Estimates, from a fitted model

Columns: ML-estimated a-axis length [angstroms]; ML-estimated Debye θ [kelvins]; ML-estimated melting temperature [kelvin]; ML-estimated highest phonon frequency [cm^-1]; ML-estimated enthalpy of formation from the elements [eV/atom]
hexagonal La0.15Y0.85Ni5 (P6/mmm, No. 191) 5.04 390 1685 310 -0.32
R-3 CoBSe3 6.5 250 1046 754 -0.34
P-421m CuGe2O7Sr2 8.0 380 1682 882 -2.33
hexagonal Ni5Re3IO15 (P63cm, No. 185) 8.1 330 1394 916 -1.46
P4/nmm CeNiHGe 4.03 300 1345 782 -0.73
trigonal Ti6Tl5CuS25.65O1.35 (P31c, No. 159) 9.8 210 885 597 -0.83
R3 Ni2InNbO6 5.25 490 1961 754 -1.97
Fd-3m Eu2Sb2S7 10.6 230 1143 351 -1.12
F-43m B7Sb3P4 5.02 650 1776 776 -0.20
cubic Yb0.1Ce0.9 (Fm-3m, No. 225) 8.6 130 818 182 -0.08
trigonal GaK5P2O8H2 (P3, No. 143) 9.9 320 1009 1734 -2.13
P-421m Cu2SiB2O7 8.4 610 1406 1286 -2.19
rhombohedral Mo6Ni7 (R-3m, No. 166) 4.77 450 1711 302 -0.08
tetragonal Ni4IrIn2Ce (P4/mmm, No. 123) 4.70 250 1439 258 -0.38
cubic CoAl4ZnO8 (Fd-3m, No. 227) 8.6 760 2063 796 -2.96
tetragonal Sr2Cu2As2O (I4/mmm, No. 139) 4.13 260 1401 364 -1.24